Machine-learning estimates, not calculations

Calculations on the Fe–Sc complex (FeGa–ScGa) in β-Ga2O3 with ML-estimated HSE06 yield a pairing energy (Fe_Ga^• + Sc_Ga^× ⇌ (Fe_Ga–Sc_Ga)^•, positive means attraction) of 0.11 eV.
Calculations on the Cl–F complex (ClC–FSi) in 4H-SiC [P63mc] with estimated HSE06 yield a pairing energy (Fermi level at the conduction band minimum, positive means attraction) of 4.97 eV.
Calculations on the Be–P complex (BeHf–PHf) in ferroelectric orthorhombic HfO2 with ML-predicted HSE06 (remark: shallow levels aren't counted) yield a (3-/5-) transition level above the valence band of 5.4 eV.
With surrogate HSE06, we obtain for the Ga–N complex (Ga_Al–N_i) in theta-Al2O3 (remark: shallow levels aren't counted) a (2+/+) double donor level above the valence band of 0.86 eV.
With ML-estimated HSE06, we obtain for the Sc–K complex (Sc_Hf–K_i) in monoclinic ordered Hf0.5Zr0.5O2 [Pc] (alloy with ordered site occupancy) (remark: shallow levels aren't counted) a (0/2-) transition level above the valence band of 5.49 eV.
With ML-predicted HSE06, we obtain for the Sn–Ti complex (SnAl–TiAl) in AlN a pairing energy (Fermi level at the conduction band minimum, positive means attraction) of 0.23 eV.
With ML-HSE06, we obtain for Te on N's site next to interstitial Be in beta-Si3N4 [P63/m] a pairing energy (Te_N^• + Be_i^•• ⇌ (Te_N–Be_i)^•••, positive means attraction) of -0.96 eV.
Calculations on S on N's site next to Ti on Ga's site in wurtzite GaN [P63mc] with ML-estimated HSE06 yield a pairing energy (S_N^• + Ti_Ga^• ⇌ (S_N–Ti_Ga)^••, positive means attraction) of -0.55 eV.
Calculations on the B–Pd complex (BSi–PdSi) in Si with surrogate HSE06 yield a pairing energy (neutral pair from neutral constituents, positive means attraction) of 0.8 eV.
Calculations on Sc migration by the vacancy mechanism in ZrO2 [P42/nmc] (tetragonal, on Zr's site, paired with a vacancy of Zr, charge -5) with ML-predicted HSE06 yield a migration barrier of 2.95 eV.
Calculations on diffusion of the N_Te-V_Te complex in CdTe (1- charge state) with ML-r2SCAN yield a migration barrier of 1.83 eV.